## Al4Se5S [No. 44]
ML-r2SCAN+rVV10 results
shear modulus G: 24.4 GPa

## ZnIn2P2Te [Cm]
ML-DFT (r2SCAN) results
shear modulus G: 30.5 GPa